These notes report only estimates from a machine-learned model of what the named methods would give, not calculations or measurements. Some random noise has been added.

Property: pair binding energy (energy of the isolated neutral defects minus that of the neutral pair); system: the first-neighbour pair formed by a single Fe atom replacing Si and an extra vanadium atom between lattice sites in silicon; estimated HSE06 value: 2.6 eV.
The estimated r2SCAN prediction for the relaxed interfacial work of separation of La(001) in contact with YF3(010) (β-YF3 structure) across an interface containing B at 1.67 monolayer coverage (remark: not checked against measurements) is 1.0 J/m².
For the interfacial work of separation (both surfaces relaxed, impurity retained by the one that binds it more strongly) for Nb(110) in contact with Ta-ended TaN(0001) (tungsten carbide structure) across an interface containing a sheet density of 1.1e15 Cl atoms per cm² (remark: not checked against measurements), the estimated r2SCAN value is 0.7 J/m².
The estimated r2SCAN prediction for the interfacial segregation energy (energy at the preferred interface site, taking the semiconductor interior as zero) of a single S interstitial at the junction of Al and SiGe(001) (remark: an idealized interface) is -3.57 eV.
Applied to the nearest-neighbour pair of one Sb atom in place of a host Mg atom and one N atom in an interstitial position in MgO (Fm-3m), estimated HSE06 gives the neutral-state binding energy as 3.9 eV.
Q: What is the estimated HSE06 defect-pair binding energy (all species neutral, positive for attraction) for an extra Al atom between lattice sites adjacent to interstitial Hf in SiGe, ordered as zinc blende (the real alloy is random)? A: 1.4 eV.
Within estimated r2SCAN, the interfacial work of separation (both surfaces relaxed, impurity retained by the one that binds it more strongly) for the interface between Sb(0001) and W2B(101) (CuAl2 structure) containing F at a coverage of 1.33 ML (remark: not checked against measurements) comes to 0.1 J/m2.
Turning to the B interstitial paired with Re at a site normally held by Ge at nearest-neighbour distance in Ge (Fd-3m), the estimated HSE06 pair dissociation energy (energy needed to split the neutral pair into isolated neutral defects) amounts to 2.23 eV.
Our estimated r2SCAN estimate of the interface segregation energy for the Zr interstitial at the interface of Si(111) with an overlayer of Au (remark: an idealized interface) is -2.92 eV.
The entry for Zr at an interstitial site in the interfacial region of Ta3Sn/Si(110) (remark: an idealized interface) records the estimated r2SCAN segregation energy per dopant atom as -2.3 eV.
For Co at a site normally held by Ce and the Ce monovacancy on neighbouring sites in fluorite CeO2, the binding energy (drop in energy from two distant neutral defects to one neutral pair) at the estimated HSE06 level of theory is -0.6 eV.
Evaluating the pair binding energy (neutral charge states, negative if unbound) for the nearest-neighbour configuration of one Cu atom in place of a host Si atom and interstitial Cr in SiGe (F-43m) with estimated HSE06 gives about 2.0 eV.
System: a pair of adjacent defects in polar orthorhombic HfO2 comprising Cr on the Hf sublattice and an interstitial Mn atom; functional: estimated HSE06; pair binding energy (neutral charge states, negative if unbound): 6.73 eV.
This section concerns the nearest-neighbour configuration of substitutional Bi on the Te site and interstitial F in zinc-blende ZnTe (remark: all defects neutral), whose defect-defect binding energy in estimated HSE06 is 1.3 eV.
Entry for one Bi atom in place of a host Te atom and Hf on the Zn sublattice on neighbouring sites in ZnTe (F-43m): estimated HSE06 binding energy (energy released when two neutral defects form a neutral pair) = about 2.5 eV.
This section concerns one Se atom in place of a host Ge atom at the boundary between Ge(001) and a film of Ni3Si (remark: an idealized interface), whose energy of segregation (dopant at the optimal interface site minus dopant in the semiconductor) in estimated r2SCAN is about -2.34 eV.
